Machine-learning estimates, not calculations

alpha-CaF2, nearest-neighbor pair of O replacing a F atom and an As_Ca substitution / ML-estimated HSE06 (remark: shallow levels aren't counted) / position of the 0/-2 level above the VBM: 6.4 eV
monoclinic ZrO2, As_O substitution next to substitutional indium on the zirconium sublattice / surrogate HSE06 / binding energy for As_O(+5) + In_Zr(-1) → As_O–In_Zr(+4): 1.75 eV
diamond-cubic Ge [Fd-3m], nearest-neighbor pair of a Fe_i interstitial and Ga replacing a Ge atom / ML-HSE06 / charge-neutral pair binding energy: 0.95 eV
Hf0.5Zr0.5O2 in hafnia's polar orthorhombic form, with Hf and Zr in alternate (001) planes, C_Zr substitutional defect immediately neighbouring La substituting for Zr / ML-predicted HSE06 / binding energy (attraction positive) for C_Zr(-2) + La_Zr(-1) → C_Zr–La_Zr(-3): 0.33 eV
zinc-blende GaAs [F-43m], C replacing an As atom paired with interstitial Ni / ML-predicted HSE06 / binding energy of the neutral pair: 0.76 eV
rock-salt MgO, F_O-Cr_i complex / ML-HSE06 (remark: shallow levels aren't counted) / +2/+1 level, VBM-referenced: 4.3 eV
alpha-quartz SiO2, Ge_Si-Li_i pair / ML-HSE06 / energy released by the reaction Ge_Si(0) + Li_i(+1) → Ge_Si–Li_i(+1): 0.02 eV
β-Ga2O3 [C2/m], complex of Ge substituting for Ga and interstitial Ga / ML-HSE06 / complex binding energy, Ge_Ga(+1) + Ga_i(+1) → Ge_Ga–Ga_i(+2): -0.15 eV
bixbyite Y2O3, Si on Y's site next to interstitial C / ML-predicted HSE06 / binding energy for Si_Y(-1) + C_i(-2) → Si_Y–C_i(-3): 1.41 eV
cubic CdTe, Al on Cd's site next to interstitial Cr / ML-predicted HSE06 (remark: shallow levels aren't counted) / E_C − ε(+2/+1): 0.92 eV
GeO2 [P42/mnm], interstitial Br atom with charge +3, rutile / estimated r2SCAN / rate-limiting migration barrier: 1.54 eV
hexagonal GaN, S substituting for N with K at a site normally held by Ga as its nearest neighbour / ML-HSE06 / binding energy for E_F pinned at the valence band's top: 0.17 eV
SnO2, Mn on interstitial sites carrying total charge +4, rutile / ML-predicted r2SCAN / long-range migration barrier: 1.19 eV
SiC [F-43m], Sn migration by the vacancy mechanism, 3C, on Si's site, paired with a vacancy of Si, charge +4 / surrogate r2SCAN / hopping barrier for long-range diffusion: 6.37 eV
wurtzite AlN [P63mc], single Ca atom replacing Al as a nearest neighbour of the Sn_Al substitutional defect / estimated HSE06 (remark: shallow levels aren't counted) / transition level above valence band (+2/+1): 0.11 eV
C [Fd-3m], Be replacing a C atom paired with an extra, interstitial Cl atom / surrogate HSE06 / defect-pair binding energy for Be_C(-2) + Cl_i(+1) → Be_C–Cl_i(-1): 4.35 eV
Si3N4 [P63/m], migration of interstitial Pt, β-phase, charge +2 / ML-r2SCAN / diffusion barrier: 0.68 eV
InGaZnO4 [P2/m], nearest-neighbour pair of a single O interstitial and substitutional B on the Zn site, an ordered alloy / ML-estimated HSE06 / complex binding energy, B_Zn(+1) + O_i(+1) → B_Zn–O_i(+2): 0.21 eV
zinc-blende GaP, complex of C substituting for Ga and In in place of one Ga atom / estimated HSE06 (remark: shallow levels aren't counted) / transition level below conduction band (+1/0): 0.67 eV
LaAlO3 [R-3c], interstitial Sb atoms [+5], rhombohedral / surrogate r2SCAN / kinetic barrier to long-range diffusion: 2.88 eV
silicon, Hf interstitial carrying total charge +2 / ML-r2SCAN / hopping barrier for long-range diffusion: 1.99 eV
2H-WSe2 [P63/mmc], single Lu atom replacing W adjacent to S at a site normally held by Se / surrogate HSE06 (remark: shallow levels aren't counted) / position of the 0/-1 level above the VBM: 0.31 eV
cubic Sc2O3 [Ia-3], complex formed by a substitutional S impurity at the O site and vanadium at an interstitial site / ML-predicted HSE06 hybrid DFT / binding energy (positive if they attract) (between neutral defects): 0.44 eV
wurtzite ZnO [P63mc], substitutional As on the O site and a single Li atom replacing Zn on neighbouring sites / surrogate HSE06 (remark: shallow levels aren't counted) / position of the 0/-1 level above the VBM: 1.68 eV